Machine-learning estimates for possibly hypothetical materials (not first-principles results):

compound; symmetry; case; functional; remark; result
Sr₂PO₃N; Pnma, No. 62; Tb_Sr; ML-HSE06; "further charges may be stable; 4f levels left out"; acceptor ionization energy (0/-1) 4.79 eV
Ta₃Sn/ZnO(0001̄) metal-semiconductor junction; -; -; ML-r2SCAN with HSE06 band edges; this method failed a lab check; n-type Schottky barrier 0.25 eV